Machine-learning estimates, not calculations

We ran ML-estimated r2SCAN+rVV10 on RuAl(110) on Sc2Si2O7(110) (thortveitite structure) (remark: this method failed a lab check: a work of adhesion's change between two substrates) and found that its work of separation (WoS) is 1.1 J/m².
We ran ML-estimated r2SCAN+rVV10 on tetragonal PdHg(111)/tetragonal BiOBr(001) (remark: this method failed a lab check: work of separation) and found that its work of interfacial separation is 0.57 J/m².
We ran ML-estimated r2SCAN+rVV10 on cubic LuMg(110)/tetragonal FeGa3(001) (remark: this method failed a lab check: work of separation) and found that its work of interfacial separation is 2.76 J/m².
We ran ML-estimated r2SCAN+rVV10 on hexagonal Tc(10-11)/orthorhombic VB(111) and found that its work of interfacial separation is 5.65 J/m².